Machine-learning estimates, not calculations

Compound	Method	Remark	Interfacial work of separation [J/m²]
tetragonal MoSi2(101) deposited on trigonal Ta2C(0001)	estimated r2SCAN+rVV10	-	4.98
tetragonal Cu2CdGeTe4(001) deposited on tetragonal HfSiO4(110)	estimated r2SCAN+rVV10	-	0.33
hexagonal Pt2B(0001) deposited on monoclinic MgWO4(010)	estimated r2SCAN+rVV10	this method failed a lab check: work of separation	0.63
orthorhombic Ti6Ge5(010) deposited on monoclinic PbTi3O7(100)	estimated r2SCAN+rVV10	this method failed a lab check: work of separation	1.42
P4/mmm CoPt(101) on R-3c GaF3(01-12)	estimated r2SCAN+rVV10	this method failed a lab check: work of separation	0.52
cubic GaP(111)B deposited on trigonal CaMg2Sb2(0001)	estimated r2SCAN+rVV10	-	1.39
cubic LaSn3(110) deposited on cubic ZrW2(110)	estimated r2SCAN+rVV10	-	3.31
P-3m1 Ta2C(0001) on P-421c Pd4Se(100)	estimated r2SCAN+rVV10	-	5.23